ML estimates for real and hypothetical materials (not simulated directly)

| compound | symmetry | method | electron mass (along c) [m_e] |
|---|---|---|---|
| TmLuO₃ | R3̄c | ML-DFT-r2SCAN | 0.42 |
| Mg₂ZrSnO₆ | R3 | ML-DFT-r2SCAN | 0.59 |
| Mg₂SiO₃Cl₂ | I4/m | ML-DFT-r2SCAN | 0.41 |
| Na₃GdCl₆ | R3̄ | ML-r2SCAN+rVV10 | 44 |
| SrPbI4 | P2/m | ML-r2SCAN+rVV10 | 1.13 |
| K₃Hg(NO₃)Cl₄ | Pnma | ML-DFT-r2SCAN | 3.8 |
| Ag₂GaMoF₈ | Cmmm | ML-r2SCAN+U | 0.53 |
| TlMg₂NiO₅ | Immm | ML-DFT-r2SCAN | 1.95 |
| LiNpS₂ | R3̄m | ML-DFT-r2SCAN | 0.72 |
| SrMn₂P₂ | I4/mmm | ML-r2SCAN+rVV10 | 0.87 |
| Ge₂₄N₃₁H | R3m | ML-DFT-r2SCAN | 0.285 |
| CsLiSnS3 | Cmcm | ML-r2SCAN+rVV10 | 0.34 |
| Sr₈P₅I | I4̄ | ML-r2SCAN+rVV10 | 0.58 |
| orthorhombic perovskite praseodymium gallate | - | ML-DFT-r2SCAN | 0.44 |
| Cd4HgS5 | R3m | ML-DFT-r2SCAN | 0.146 |
| CsCaAlF₆ | Imma | ML-DFT-r2SCAN | 0.54 |